ML estimates for materials that may not exist.

ML-HSE06 + spin-orbit coupling predicts that the interface of HgxCd1−xS (x = 0.0625) with InxAl1−xAs (x = 0.4375), strained to In0.75Al0.25As (001) (remark: this method failed a lab check) has a VBO (Hg0.0625Cd0.9375S relative to In0.4375Al0.5625As) of -1.03 eV.
ML-r²SCANh gives ScLiO2 (space group R-3m) (remark: without LO-TO splitting) a highest phonon wavenumber at q = 0 (without LO–TO splitting) of 596 1/cm.
an ML model of a learned potential gives a-La0.62Si0.38O1.087N0.402 a density ρ of 5.24 g/cm3.
ML-r²SCAN+rVV10 predicts that Na2In2SnSe6 (space group No. 12) has a compression modulus of 36.8 GPa.